Q: What does ML-r2SCAN+U and HSE06 give for La3SiO5(OLi)3 [P21/m]?
A: The total (electronic + ionic) dielectric constant is 17.9.

Q: What does ML-r2SCAN meta-GGA give for Ca$_{5}$HfZrN$_{6}$ [#64]?
A: The total (electronic + ionic) dielectric constant is 27.3.

Task: estimate the ML-r2SCAN meta-GGA result for TaSbO$_{4}$ [#60].
Answer: total (electronic + ionic) dielectric constant 51.4

Task: estimate the ML-r2SCAN and HSE06 result for Ca$_{4}$V$_{7}$BO$_{19}$ [#2].
Answer: total (electronic + ionic) dielectric constant 15.1

Task: estimate the ML-PBEsol+U result for WMo2O8 [P-1].
Answer: total (electronic + ionic) dielectric constant 13.7

Q: What does ML-r2SCAN+U and HSE06 give for MnZn$_{2}$Cu$_{12}$GeB$_{2}$O$_{14}$ [#25]?
A: The total (electronic + ionic) dielectric constant is 9.4.

Q: What does ML-r2SCAN meta-GGA give for CdAgTaO$_{4}$ [#62]?
A: The total (electronic + ionic) dielectric constant is 20.6.

Q: What does ML-r2SCAN meta-GGA give for Fr$_{2}$Rb$_{3}$AtO$_{6}$ [#12]?
A: The total (electronic + ionic) dielectric constant is 11.0.

Q: What does ML-r2SCAN, with HSE06's ε∞ give for Te$_{4}$Os$_{3}$SeO$_{6}$ [#36]?
A: The total (electronic + ionic) dielectric constant is 18.5.

Q: What does ML-r2SCANh give for Th$_{9}$ZrTi$_{2}$O$_{24}$ [#33]?
A: The total (electronic + ionic) dielectric constant is 25.4.

Task: estimate the ML-r2SCAN meta-GGA result for K$_{2}$YPuTe$_{4}$ [#10].
Answer: total (electronic + ionic) dielectric constant 12.8

Q: What does ML-r2SCANh give for Gd$_{4}$YTa$_{12}$Bi$_{3}$O$_{42}$ [#15]?
A: The total (electronic + ionic) dielectric constant is 43.3.

Task: estimate the ML-r2SCAN meta-GGA result for MgZnSeS [#160].
Answer: total (electronic + ionic) dielectric constant 7.8

Q: What does ML-r2SCAN and r2SCAN+rVV10 give for Mg$_{2}$GeSiP$_{4}$ [#82]?
A: The total (electronic + ionic) dielectric constant is 10.2.

Q: What does ML-r2SCANh give for Gd$_{2}$YH$_{3}$O$_{3}$ [#225]?
A: The total (electronic + ionic) dielectric constant is 15.6.

Q: What does ML-r2SCAN and r2SCAN+rVV10 give for LaSc$_{2}$AlN$_{4}$ [#31]?
A: The total (electronic + ionic) dielectric constant is 16.7.

Q: What does ML-r2SCAN meta-GGA give for SrIn$_{2}$GeO$_{6}$ [#36]?
A: The total (electronic + ionic) dielectric constant is 10.6.

Q: What does ML-r2SCAN and HSE06 give for Lu2CuO4 [I4/mmm]?
A: The total (electronic + ionic) dielectric constant is 18.7.

Task: estimate the ML-r2SCAN+U and HSE06 result for Li$_{2}$CrCd$_{2}$FeSiO$_{8}$ [#14].
Answer: total (electronic + ionic) dielectric constant 12.0

Task: estimate the ML-PBE0 result for NiScO$_{3}$ [#14].
Answer: total (electronic + ionic) dielectric constant 22.0

Task: estimate the ML-r2SCAN+U and HSE06 result for Na2CuO2 [C2/m].
Answer: total (electronic + ionic) dielectric constant 7.1

Q: What does ML-r2SCAN meta-GGA give for TlNbO(P$_{2}$O$_{7}$) [#14]?
A: The total (electronic + ionic) dielectric constant is 13.8.

Q: What does ML-r2SCAN meta-GGA give for LaAu$_{3}$Ga$_{4}$O$_{12}$ [#204]?
A: The total (electronic + ionic) dielectric constant is 15.4.

Q: What does ML-r2SCAN and r2SCAN+rVV10 give for Cd2BeSe3 [Cc]?
A: The total (electronic + ionic) dielectric constant is 9.6.